# Predictions of a model fitted to DFT for materials that may not exist (not simulated directly)

ML-r2SCAN+rVV10 run on monoclinic Mo2S3Se [Pm], calculated at 300 K finished: kL (no isotope scattering) = 52 W/m·K
ML-r2SCAN run on monoclinic Th5Pd2 [C2/c] finished: ħω_p = 2.3 eV
ML-r2SCAN run on monoclinic Mg2Ir3 [C2/m] finished: estimated VBM–CBM gap = 0.0 eV
ML-r2SCAN+rVV10 run on amorphous 58SiO2–42PbO (mol%) (remark: a learned potential made the glass) finished: Young's modulus = 43 GPa
ML-r2SCAN run on interface between crystalline NbZrC2 and a-Al2O3, with 7 O/nm² at the interface (remark: a learned potential made the glass) finished: unrelaxed work of separation = 1.7 J m⁻²
ML-r2SCAN run on monoclinic Ni2GaSi [C2/m] finished: estimated VBM–CBM gap = 0.0 eV
ML-HSE06 run on Sr3Mn2SO9 [P21/m] finished: optical permittivity ε_opt = 3.8
ML-r2SCAN with HSE06 band edges run on Ba(BrO3)2·H2O [C2/c], H vacancy (remark: further charges may be stable) finished: (0/-) CTL above the VBM = 2.6 eV